Estimates, from a fitted model

For each compound: ML-estimated energy gap [eV]; ML-estimated incompressibility [GPa]
Se3Tb2: 1.77 75
K2AgSnSe3.2O0.8: 1.85 21
GdNbO6Te: 3.74 100
Ba0.6Mg1.4Ga2S5: 3.60 46
Ba2Mo4S3O21: 3.22 40
ZnS0.8Mo0.2O4: 3.82 63
C0.7O0.3: 2.45 17
Ga2HgTe4: 1.30 32
monoclinic BaPbS3 [P21/c, monoclinic]: 1.66 37
Nb2Rb2Se11Sr: 1.48 19
K2Se5: 1.64 17
MnP0.9Ti0.1S3: 2.42 33
Eu0.06Sr0.94S [Fm-3m]: 3.34 56
tetragonal BaAg2Si0.4Sn0.6Se4 [I-42m, tetragonal]: 1.54 39
Co0.95Zn0.05Cl2: 3.84 26
PbSe0.99O0.01: 0.24 52